Predictions of a model fitted to DFT for known or invented materials (not first-principles results).

Compound & Functional & Remark & Static relative permittivity \\
\hline
a-Ta$_{0.77}$W$_{0.23}$O$_{2.615}$ & ML-DFT (r2SCAN) & a learned potential made the glass & 17.4 \\
a-Al$_{16}$Si$_{77}$Te$_{7}$ & ML-DFT (r2SCAN) & a learned potential made the glass & 14.8 \\
a-Al$_{0.48}$Lu$_{0.46}$Si$_{0.06}$O$_{1.53}$ & ML-DFT (r2SCAN) & a learned potential made the glass & 11.2 \\
amorphous Si80C20 at 2.482 g/cm³ & ML-DFT (r2SCAN) & a learned potential made the glass & 18.1 \\
amorphous Co50Cu50 oxide & ML-DFT (r2SCAN) & a learned potential made the glass & 13.6 \\
a-Al$_{0.47}$La$_{0.28}$Zr$_{0.19}$Hf$_{0.06}$O$_{x}$N$_{y}$ (N/(N+O) = 0.64) & ML-DFT (r2SCAN) & a learned potential made the glass & 20.0 \\
a-Al$_{0.67}$Zr$_{0.19}$Si$_{0.14}$O$_{1.665}$ & ML-DFT (r2SCAN) & a learned potential made the glass & 10.2 \\
amorphous Si91Sc9 oxynitride with 29% N & ML-DFT (r2SCAN) & a learned potential made the glass & 6.00 \\
a-Al$_{0.37}$Ti$_{0.35}$Hf$_{0.28}$O$_{1.815}$ & ML-DFT (r2SCAN) & a learned potential made the glass & 17.6 \\
a-Al$_{20}$As$_{27}$S$_{42}$Sb$_{11}$ & ML-DFT (r2SCAN) & a learned potential made the glass & 13.1 \\
a-Sn$_{0.61}$Al$_{0.23}$In$_{0.16}$O$_{1.805}$ & ML-DFT (r2SCAN) & a learned potential made the glass & 13.7 \\
a-Si$_{0.96}$Zr$_{0.04}$O$_{x}$N$_{y}$ (N/(N+O) = 0.26) & ML-DFT (r2SCAN) & a learned potential made the glass & 5.29 \\
amorphous Si24As15Se61 & ML-DFT (r2SCAN) & a learned potential made the glass & 6.82 \\
amorphous Al41Hf33Si26 oxynitride with 6% N & ML-DFT (r2SCAN) & a learned potential made the glass & 10.4 \\
amorphous Cr83Mo11Si6 oxide & ML-DFT (r2SCAN) & a learned potential made the glass & 10.6 \\
a-W$_{0.83}$Bi$_{0.17}$O$_{2.745}$ & ML-DFT (r2SCAN) & a learned potential made the glass & 13.3 \\
a-Hf$_{0.62}$Nb$_{0.2}$Ca$_{0.18}$O$_{1.92}$ & ML-DFT (r2SCAN) & a learned potential made the glass & 18.8 \\
amorphous N57Si43 at 2.994 g/cm³ & ML-DFT (r2SCAN) & a learned potential made the glass & 8.7 \\
amorphous Sn46In43Ga11 oxide & ML-DFT (r2SCAN) & a learned potential made the glass & 15.1 \\
a-Ag$_{18}$Se$_{47}$Si$_{11}$Te$_{24}$ & ML-DFT (r2SCAN) & a learned potential made the glass & 20.6 \\
a-B$_{29}$N$_{26}$Si$_{24}$Zr$_{21}$ (2.428 g/cc) & ML-DFT (r2SCAN) & a learned potential made the glass & 17.0 \\
amorphous Si57Fe43 oxide & ML-DFT (r2SCAN) & a learned potential made the glass & 6.32 \\
a-As$_{13}$Ge$_{40}$Sb$_{13}$Te$_{34}$ & ML-DFT (r2SCAN) & a learned potential made the glass & 30.8 \\
a-La$_{0.45}$Ta$_{0.46}$P$_{0.09}$O$_{2.05}$ & ML-DFT (r2SCAN) & a learned potential made the glass & 18.9 \\